(211)-oriented cubic perovskite BaZrS3 surface, from the bulk band edges; ML-DFT-r2SCAN; electron affinity 4.8 eV
Ca2NCl (Fd-3m), (100) surface, from the bulk band edges; ML-DFT-HSE06; electron affinity 0.8 eV
(10-1)-oriented triclinic BaWF6 surface (P-1), from the bulk band edges; ML-r²SCAN+U; electron affinity 4.0 eV
Ba2Ag(SiO4)2 (C2/m), (001) surface, from the bulk band edges; ML-DFT-r2SCAN; electron affinity 4.9 eV
(10-1)-oriented triclinic Nb2MoO8 surface (P1), from the bulk band edges; ML-DFT-r2SCAN; electron affinity 5.6 eV
(10-2)-oriented monoclinic RbCdPO4 surface (P21/m), from the bulk band edges; ML-DFT-HSE06; electron affinity 2.1 eV
Ba2BN2Br (R-3m), (01-111) surface, from the bulk band edges; ML-DFT-HSE06; electron affinity 0.4 eV
TiO2 (Pa-3), (100) surface, from the bulk band edges; ML-DFT-r2SCAN; electron affinity 5.3 eV